Surrogate-model predictions

| formula | space group | case | theory | remark | result |
|---|---|---|---|---|---|
| bixbyite In2O3 | - | S at a site normally held by O paired with Ti at a site normally held by In at nearest-neighbour distance | ML-HSE06 | shallow levels aren't counted | (+3/+1) level measured from the valence band maximum 1.35 eV |
| β-Ga2O3 | - | Lu_Ga-Zn_Ga pair | ML-predicted HSE06 | - | binding energy (positive if they attract) (Lu_Ga(0) + Zn_Ga(0) → Lu_Ga–Zn_Ga(0)) 0.09 eV |
| 4H-SiC | - | complex of an extra, interstitial chromium atom and an oxygen interstitial | surrogate HSE06 | - | fixed-charge binding energy (q = 0) 1.67 eV |
| ZnSe | F-43m | Cr interstitial [+1], zinc-blende | ML-r2SCAN | - | activation energy for migration 0.49 eV |
| SiGe, ordered as zinc blende (the real alloy is random) | - | potassium replacing a germanium atom next to a sulfur atom occupying a silicon site | ML-estimated HSE06 | - | binding energy (positive if they attract) (between neutral defects) 2.51 eV |
| wurtzite AlN | - | one La atom in place of a host Al atom as a nearest neighbour of the Y_Al substitutional defect | ML-predicted HSE06 | - | energy lowering upon pairing, La_Al(0) + Y_Al(0) + e⁻ → La_Al–Y_Al(-1) -0.01 eV |
| rutile TiO2 | - | nitrogen on the oxygen site paired with a Mn_i interstitial | ML-estimated HSE06 | shallow levels aren't counted | (+2/+1) level measured from the valence band maximum 1.76 eV |
| beta-Si3N4 | - | Ga replacing a Si atom next to interstitial O | ML-predicted HSE06 | - | binding energy associated with Ga_Si(0) + O_i(+1) → Ga_Si–O_i(+1) 0.63 eV |